# Learned estimates of DFT results for materials that may not exist (not simulated directly)

Calculations on RuCr<sub>2</sub>BaO<sub>6</sub> [No. 63] with ML-r²SCAN+U yield a total magnetic moment per atom of 0.007 μB/atom.

Calculations on VTiGe<sub>4</sub> [No. 12] with ML-r2SCAN yield a C12 of 76 GPa.

With ML-r2SCAN, we obtain for Zn<sub>2</sub>Rh<sub>4</sub>FePt [No. 81] a DOS at the Fermi level of 0.71 per eV per atom.

With ML-r2SCAN, we obtain for Zr3RhPd2La3 [P-62m] a width of the energy range where the principal components of Re ε differ in sign of 0.000 eV.

With ML-r²SCAN+rVV10 shifted to the HSE06 gap, we obtain for KTlCl4 [Pnna] a long-wavelength refractive-index anisotropy of 0.0255.

With ML-r2SCAN, we obtain for SnCu<sub>2</sub>Sr [No. 194] a reflection dip wavelength λ<sub>dip</sub> of 426 nm.

With ML-r²SCAN+rVV10, we obtain for C<sub>4</sub>H<sub>4</sub>NiN<sub>3</sub>O<sub>3</sub> [No. 62] a universal anisotropy factor A<sub>U</sub> of 3.5.

Calculations on LaZr8Sc18Al27Au [C2/m] with ML-r2SCAN yield an interband contribution to ε<sub>2</sub> at 2 eV of 21.3.

With ML-HSE06, we obtain for AgCuAlF6 [Pnma] an index of refraction of 1.506.

With ML-r2SCAN, we obtain for LaCO [No. 12] a formation enthalpy with spin-orbit coupling of -2.26 eV per atom.

With ML-r2SCAN, we obtain for Ga<sub>5</sub>AuBa<sub>6</sub> [No. 65] a cohesive energy per atom of 2.84 eV per atom.

Calculations on FeKSeO<sub>6</sub> [No. 4] with ML-r²SCAN+U shifted to the HSE06 gap yield a long-wavelength refractive index of 1.86.

Calculations on LiHoCdP2 [P3m1] with ML-r2SCAN yield a vibrational free energy at 298 K of -9 meV/atom.

With ML-r²SCAN+rVV10, we obtain for BiCuBaAs [No. 129] a universal anisotropy factor A<sub>U</sub> of 0.72.

Calculations on ZnCd3Ga [Im-3m] with ML-r2SCAN yield a DOS at the Fermi level of 0.303 per eV per atom.

With ML-r2SCAN, we obtain for ordered ScS0.25Te0.25Se0.5 [P2/m] an rms band velocity at the Fermi level of 3.94 ×10⁵ m/s.

With ML-r²SCAN+rVV10, we obtain for La6Sb2P3S [C2/m] a 633 nm reflectance of 30.2 %.

With ML-r²SCAN shifted to the HSE06 gap, we obtain for HgCu<sub>2</sub>GeSeO<sub>3</sub> [No. 8] a direct absorption edge (α = 1 μm⁻¹) of 1.03 eV.

Calculations on In<sub>2</sub>PtNi<sub>2</sub>Sc<sub>5</sub> [No. 127] with ML-r2SCAN yield a cohesive energy per atom of 4.65 eV per atom.

Calculations on WNi<sub>20</sub>CrSc<sub>8</sub>Hf<sub>2</sub> [No. 160] with ML-r2SCAN yield a lowest plasmon energy of 11.8 eV.

With ML-r²SCAN+rVV10, we obtain for MgSr<sub>2</sub>As<sub>2</sub> [No. 6] (300 K) a phonon frequency below which 50% of the heat is carried of 45.8 1/cm.

Calculations on LaIn3Te6 [P4/ncc] with ML-r²SCAN+SOC yield a valence-band spin-splitting coefficient α of 0.0000 eV Å.

With ML-HSE06, we obtain for Na2BeF4 [P21/c] an estimated minimum vertical gap between the valence and conduction bands of 9.28 eV.

Calculations on Ba2IrPt4Sc3 [P-4m2] with ML-r2SCAN yield a 550 nm reflectance of 47.5 %.